Rough figures, taken from calculations and perturbed at random.

The approximate r2SCAN meta-GGA prediction for the free energy of segregation to grain boundaries of the Co(Al) alloy at 700 K is -0.27 eV.
This section concerns a Ga substitutional on Si neighboring a N substitutional on O in α-quartz SiO2 (No. 154), whose binding energy (positive if they attract) (between neutral defects) in approximate HSE06 hybrid DFT is about 1.72 eV.
Property: binding energy (positive if they attract) (Fermi level at the conduction band's bottom); system: Nb on W's site next to a vacancy of Se in 2H-WSe2 (P63/mmc); approximate HSE06 hybrid DFT value: -0.47 eV.
Within approximate HSE06 hybrid DFT, the binding energy (positive if they attract) (between neutral defects) for a B substitutional on Si neighboring a C vacancy defect in 3C-SiC comes to about 3.48 eV.
We consider a substitutional As impurity neighboring F at an interstitial site in Ge-I, for which the approximate HSE06 hybrid DFT binding energy (positive if they attract) (between neutral defects) is about 1.29 eV.
The approximate HSE06 hybrid DFT number for the binding energy (positive if they attract) (between neutral defects) of C on P's site next to a vacancy of P in zinc-blende InP (F-43m) is about 1.30 eV.
For a N antisite on the B site neighboring an O substitutional on N in h-BN, the binding energy (positive if they attract) (N_B(0) + O_N(+1) → N_B–O_N(+1)) expected from approximate HSE06 hybrid DFT is 1.03 eV.
What does approximate HSE06 hybrid DFT give for the binding energy (positive if they attract) (between neutral defects) of Hf on Al's site next to a vacancy of O in α-Al2O3 (R-3c)? about 1.84 eV.
